According to ML-r2SCAN meta-GGA, Al4In2Cu15O21 (C2) has a Drude plasma energy ħΩ_p of 0.62 eV. According to ML-r2SCAN meta-GGA, Pu4AlZnCd2Si2 (Immm, orthorhombic) has a Drude plasma energy ħΩ_p of 1.63 eV. At the ML-r2SCAN meta-GGA level, Mg3Zn4 (P6_3/m, hexagonal) shows a Drude plasma energy ħΩ_p of 6.04 eV. According to ML-r2SCAN meta-GGA, La3Co7Ni2 (R-3m) has a Drude plasma energy ħΩ_p of 2.04 eV. According to ML-r2SCAN meta-GGA, Zr4Zn7InGa4Sn16 (I4/mmm, tetragonal) has a Drude plasma energy ħΩ_p of 4.03 eV. According to ML-r2SCAN meta-GGA, Y6C4N (Cmcm, orthorhombic) has a Drude plasma energy ħΩ_p of 1.59 eV. At the ML-r2SCAN meta-GGA level, TiCrCo2 (P4/mmm, tetragonal) shows a Drude plasma energy ħΩ_p of 3.35 eV. According to ML-r2SCAN meta-GGA, CaRu2Si2 (I4/mmm, tetragonal) has a Drude plasma energy ħΩ_p of 3.24 eV. At the ML-r2SCAN meta-GGA level, MgHf3 (R-3m, rhombohedral) shows a Drude plasma energy ħΩ_p of 2.95 eV. According to ML-r2SCAN, from the Fermi surface, ScNb4Mn5 (P4/mmm) has a mean intraband plasma frequency of 3.74 eV. At the ML-r2SCAN meta-GGA level, CaAu6In (Amm2, orthorhombic) shows a Drude plasma energy ħΩ_p of 5.62 eV. At the ML-r2SCAN+rVV10 level, Ba12Sn5Al (C2/m, monoclinic) shows a Drude plasma energy ħΩ_p of 0.96 eV.